| Compound | Symmetry | Method | Reflectivity at 650 nm [%] |
|---|---|---|---|
| Mg2RhPd2Zn5 | P4/mbm | ML-r²SCAN | 64 |
| monoclinic SrCa7ZnCu7Mo8 | Pc | ML-r²SCAN | 55 |
| orthorhombic Ca3Mg2In9 | Immm | ML-r²SCAN | 64 |
| EuNb5AlFe3 | Pccm | ML-r²SCAN | 58 |
| tetragonal In2Rh4Pt2Ti | I4/mmm | ML-r²SCAN | 63 |
| monoclinic Li2Ag5 | C2/m | ML-r²SCAN | 92 |
| tetragonal SrBa2Au | P4mm | ML-r²SCAN | 64 |
| RhHf2AgCu4 | R-3m | ML-r²SCAN | 51 |